Rough figures, taken from calculations and perturbed at random.

In the approximate DFT-r2SCAN description of substitutional Sb on the As site at the In0.5Al0.5As/In0.5Ga0.5As(001) interface (0.72×10¹⁴ per cm²), the impurity segregation energy (interface minus bulk In0.5Ga0.5As) is about 0.03 eV.
Property: impurity segregation energy (interface minus bulk In0.5Ga0.5As); system: Bi substituting for As or P at the In0.5Ga0.5As/InP(001) interface (0.72×10¹⁴ per cm²); approximate DFT-r2SCAN value: 0.0 eV.
With the approximate DFT-r2SCAN functional, the acceptor ionization energy (0/-) for Be on Si's site next to Be on Si's site in 4H-SiC (P63mc) (remark: Be_Si–Be_Si(0) may not be converged; Be_Si–Be_Si can rearrange into a lower defect) works out to about 0.53 eV.
Question: For Si substituting for Al or In at the In0.5Al0.5As/InP(001) interface (0.72×10¹⁴ per cm²), what is the impurity segregation energy (interface minus bulk InP) in approximate DFT-r2SCAN? Answer: about -0.10 eV.
The unrelaxed work of separation W_sep obtained with approximate r2SCAN+rVV10 for Nb(110)/ML BiOBr is about 0.67 J/m^2.
Note that the approximate r2SCAN+rVV10 with HSE06 band edges ΔE_v (ZnSnF6 relative to MoS2) for R-3 ZnSnF6(01-12) on P63/mmc MoS2(0001) is about -6.31 eV.
With exchange and correlation described by approximate DFT-r2SCAN, the vacancy–solute binding energy (positive values indicate attraction) for rhodium-vacancy-assisted migration of rhodium-site silver in Rh is about 0.2 eV.
Approximate r2SCAN (VASP, relaxed) predicts the ΔΦ_Bn for substitutional In on Si site 1 (1 Hf and 4 Si neighbors) in layer 2 of the a-Hf0.50Si0.50/Si interface (sample 3) to be 0.22 eV.
If you need the charge-state transition level (7+/5+) referenced to the VBM for C on O's site next to N on O's site in HfZrO4 (Pc, an ordered alloy) (remark: the host may rearrange around C_O–N_O(+7); C_O–N_O(+7) may not be converged; C_O–N_O(+5) may not be converged; a level of C_O–N_O may be missing), approximate PBE0 gives 0.39 eV.
Modelling the beryllium-fluorine pair (Be_Ga–F_i) in GaN (remark: Be_Ga–F_i can rearrange into a lower defect; F_i can rearrange into a lower defect) with approximate DFT-HSE06, one finds that the E_bind (n-type limit, E_F = E_c, isolated defects minus complex) is -0.31 eV.
Density functional theory with approximate DFT-r2SCAN puts the migration barrier along [0 0 1] for In_i diffusion in α-quartz GeO2 (No. 152, singly positive) (remark: The lowest form's or the saddle's largest moves, in the smaller cell and then in HSE06, add up to over 0.8 Å, so HSE06's value is less sure) at 0.7 eV.
The approximate r2SCAN+rVV10 work of separation (WoS) for P42/mnm IrO2(100) on P-43m Cu3VS4(110) (remark: this method failed a lab check: work of separation) is 1.40 J/m^2.
For S_i diffusion in ordered zinc-blende In0.5Ga0.5As (No. 115, net charge 0), the three-dimensional diffusion barrier (upper limit) at the approximate DFT-r2SCAN level of theory is about 1.8 eV.
